{"formula": "amorphous Sb4Ga9Te66Se21", "xc": "ML-r²SCAN+D3", "remark": "a learned potential made the glass", "formation energy E_f [eV per atom]": 0.0}
{"formula": "glassy Sb22Te78 (at.%)", "xc": "ML-r²SCAN+D3", "remark": "a learned potential made the glass", "formation energy E_f [eV per atom]": 0.0}
{"formula": "glassy Ga10Sb16Te27Se47 (at.%)", "xc": "ML-r²SCAN+D3", "remark": "a learned potential made the glass", "formation energy E_f [eV per atom]": -0.2}
{"formula": "amorphous As73La27 oxide", "xc": "ML-DFT (r2SCAN)", "remark": "a learned potential made the glass", "formation energy E_f [eV per atom]": -2.3}
{"formula": "glassy Si0.73Mg0.22Ti0.05O1.12N0.44", "xc": "ML-DFT (r2SCAN)", "remark": "a learned potential made the glass", "formation energy E_f [eV per atom]": -2.3}
{"formula": "amorphous Sr68Si25La7 oxynitride with 15% N", "xc": "ML-DFT (r2SCAN)", "remark": "a learned potential made the glass", "formation energy E_f [eV per atom]": -2.8}
{"formula": "amorphous Mg-Al-Si-O (cation ratio Mg:Al:Si = 44:38:18)", "xc": "ML-DFT (r2SCAN)", "remark": "a learned potential made the glass", "formation energy E_f [eV per atom]": -3.0}
{"formula": "glassy (Al2O3)0.402(Sc2O3)0.384(SiO2)0.214", "xc": "ML-DFT (r2SCAN)", "remark": "a learned potential made the glass", "formation energy E_f [eV per atom]": -3.3}
{"formula": "glassy Si0.69Mg0.16Sc0.15O1.42N0.23", "xc": "ML-DFT (r2SCAN)", "remark": "a learned potential made the glass", "formation energy E_f [eV per atom]": -2.7}
{"formula": "glassy (Al2O3)0.252(Sc2O3)0.187(SiO2)0.331(MgO)0.23", "xc": "ML-DFT (r2SCAN)", "remark": "a learned potential made the glass", "formation energy E_f [eV per atom]": -3.2}
{"formula": "glassy Al0.44Si0.37Sr0.19O0.93N0.44", "xc": "ML-DFT (r2SCAN)", "remark": "a learned potential made the glass", "formation energy E_f [eV per atom]": -2.5}
{"formula": "amorphous Si17As20Te28S35", "xc": "ML-r²SCAN+D3", "remark": "a learned potential made the glass", "formation energy E_f [eV per atom]": -0.2}
{"formula": "glassy Si0.49Sr0.42Mg0.09O0.91N0.39", "xc": "ML-DFT (r2SCAN)", "remark": "a learned potential made the glass", "formation energy E_f [eV per atom]": -2.5}
{"formula": "amorphous Ga40.7Mg4O36N19.4", "xc": "ML-DFT (r2SCAN)", "remark": "a learned potential made the glass", "formation energy E_f [eV per atom]": -1.7}
{"formula": "glassy Si0.82Ta0.18O1.37N0.48", "xc": "ML-DFT (r2SCAN)", "remark": "a learned potential made the glass", "formation energy E_f [eV per atom]": -2.3}
{"formula": "glassy (Al2O3)0.356(SiO2)0.519(Y2O3)0.126", "xc": "ML-DFT (r2SCAN)", "remark": "a learned potential made the glass", "formation energy E_f [eV per atom]": -3.2}
{"formula": "amorphous Y40Ti32Si28 oxide", "xc": "ML-DFT (r2SCAN)", "remark": "a learned potential made the glass", "formation energy E_f [eV per atom]": -3.3}
{"formula": "glassy (SiO2)0.658(Y2O3)0.268(Ta2O5)0.074", "xc": "ML-DFT (r2SCAN)", "remark": "a learned potential made the glass", "formation energy E_f [eV per atom]": -3.3}
{"formula": "glassy (La2O3)0.326(SiO2)0.551(Ta2O5)0.123", "xc": "ML-DFT (r2SCAN)", "remark": "a learned potential made the glass", "formation energy E_f [eV per atom]": -3.3}
{"formula": "amorphous Mg34.9Al14.3O39.6N11.2", "xc": "ML-DFT (r2SCAN)", "remark": "a learned potential made the glass", "formation energy E_f [eV per atom]": -2.4}
{"formula": "glassy Ga10Si12Te61Se17 (at.%)", "xc": "ML-r²SCAN+D3", "remark": "a learned potential made the glass", "formation energy E_f [eV per atom]": -0.1}
{"formula": "amorphous Si65Pt35 oxide", "xc": "ML-DFT (r2SCAN)", "remark": "a learned potential made the glass", "formation energy E_f [eV per atom]": -2.5}
{"formula": "glassy Si0.61Al0.27Ti0.12O1.43N0.29", "xc": "ML-DFT (r2SCAN)", "remark": "a learned potential made the glass", "formation energy E_f [eV per atom]": -2.6}
{"formula": "glassy As29Se71 (at.%)", "xc": "ML-r²SCAN+D3", "remark": "a learned potential made the glass", "formation energy E_f [eV per atom]": 0.0}